Surrogate-model predictions

ML-predicted HSE06 predicts that a complex of carbon in place of one silicon atom and lithium in place of one silicon atom in diamond cubic Si in Fd-3m (remark: shallow levels aren't counted) has a E(0/-1) − E_VBM of 0.36 eV.
ML-predicted HSE06 predicts that the nearest-neighbour configuration of the Ti-on-Hf substitution and a single Lu atom replacing Hf in ferroelectric orthorhombic HfO2 has a binding energy (positive if they attract) (Fermi level at the host's own trapped hole's level) of 0.05 eV.
ML-predicted HSE06 gives the Mg_Zr-V_Zr complex in monoclinic ZrO2 a binding energy when E_F lies at the conduction band's bottom of -1.08 eV.
ML-predicted HSE06 predicts that silver in place of one lanthanum atom paired with hafnium on the lanthanum site in hexagonal La2O3 has a defect-pair binding energy for Ag_La(+1) + Hf_La(+1) → Ag_La–Hf_La(+2) of 0.3 eV.
estimated HSE06 predicts that S on O's site next to a vacancy of Ge in argutite (GeO2) (remark: shallow levels aren't counted) has a transition level above valence band (-1/-2) of 2.46 eV.
ML-estimated HSE06 predicts that a complex of substitutional Mo on the Ga sublattice and Sc substituting for Ga in β-Ga2O3 in C2/m has a binding energy evaluated at the conduction band's bottom of 0.05 eV.
ML-predicted HSE06 predicts that an As_O substitution next to an O_i interstitial in corundum (Al2O3) (remark: shallow levels aren't counted) has a ε(+3/+2) − E_V of 1.91 eV.
ML-estimated r2SCAN gives migration of interstitial Nb in CdTe in F-43m (zinc-blende, charge +1) a rate-limiting migration barrier of 0.99 eV.
ML-HSE06 predicts that substitutional K on the W site paired with one H atom in an interstitial position at nearest-neighbour distance in 2H-WS2 in P63/mmc (remark: shallow levels aren't counted) has a transition level above valence band (-1/-2) of 0.66 eV.
ML-HSE06 predicts that Nb substituting for Ce beside a C_O substitution in ceria (CeO2) in Fm-3m (remark: shallow levels aren't counted) has a (+1/-1) level measured from the valence band maximum of 2.55 eV.
ML-estimated r2SCAN predicts that interstitial Ti atoms, q = +2 in zinc-blende GaSb has a diffusion barrier of 1.22 eV.
estimated HSE06 gives In on Ti's site next to La on Ti's site in rutile TiO2 (remark: shallow levels aren't counted) a transition level above valence band (0/-2) of 0.63 eV.